Properties predicted by machine learning for real and hypothetical materials.

[ML-r²SCAN+rVV10] LiAg2AsCl6 [R3]: hole effective mass in the ab plane = 4.0 m_e
[ML-r²SCAN+rVV10] Cs4OS [P4/mmm]: hole effective mass in the ab plane = 2.64 m_e
[ML-DFT (r2SCAN)] MnCdS2 [R-3m, rhombohedral]: hole effective mass in the ab plane = 0.95 m_e
[ML-r²SCAN+rVV10] MgSe2O6F2 [P-3, trigonal]: hole effective mass in the ab plane = 7.6 m_e
[ML-r²SCAN+rVV10] SnNa4Se4 [P-42_1c, tetragonal]: hole effective mass in the ab plane = 1.49 m_e
[ML-r²SCAN+rVV10] Cs5Fr2O2Br3 [I4/mmm, tetragonal]: hole effective mass in the ab plane = 1.14 m_e
[ML-r²SCAN+rVV10] MgK2SiS4 [I4/mmm, tetragonal]: hole effective mass in the ab plane = 1.33 m_e
[ML-r²SCAN+rVV10] Sr2SeTe [R-3m]: hole effective mass in the ab plane = 0.60 m_e